Estimates for ideal, clean interfaces

formula; theory; remark; work of separation W_sep [J/m^2]
Fd-3m MgIn2S4(100) on I41/a HfGeO4(001); estimated r2SCAN+rVV10; -; 0.35
CuSe2(010)/MgPd(110) interface; estimated r2SCAN+rVV10; -; 1.64
Hf(0001) on Mo2N(100) (anti-anatase structure); estimated r2SCAN+rVV10; this method has passed no lab check, and failed one on pairs that react; 4.24
cubic CdSe(100)/KN3(001) interface; estimated r2SCAN+rVV10; -; 0.43
Pnma LaInO3(110) on R-3m Ba3As2O8(0001); estimated r2SCAN+rVV10; -; 0.99
LaMg(100)/tetragonal ZrO2(001) interface; estimated r2SCAN+rVV10; this method failed a lab check: work of separation; 1.65
Pm-3m Ti3AlC(100) on R-3m KTbS2(10-14); estimated r2SCAN+rVV10; this method failed a lab check: work of separation; 1.89
ThN(111)/Al(111) interface; estimated r2SCAN+rVV10; -; 2.98
P63/mmc SrIn2P2(10-10) on Pm-3m BaZrO3(110); estimated r2SCAN+rVV10; -; 0.6
Ag(110)/Co3O4(110) interface; estimated r2SCAN+rVV10; this method failed a lab check: work of separation; 1.66
I4/mmm NbPd3(101) on Fm-3m BaF2(111); estimated r2SCAN+rVV10; this method failed a lab check: work of separation; 1.11
Ru5Si3(100)/ScSe(100) interface; estimated r2SCAN+rVV10; -; 2.54
LiPb(10-11)/Pd2Ge(11-21) interface; estimated r2SCAN+rVV10; -; 1.71
SmRh(100)/PdSi(011) interface; estimated r2SCAN+rVV10; -; 3.74
PtSi(100)/NbSe2(0001) interface; estimated r2SCAN+rVV10; -; 1.15
Ru(10-11)/NdPdBi(110) interface; estimated r2SCAN+rVV10; this method failed a lab check: work of separation; 3.11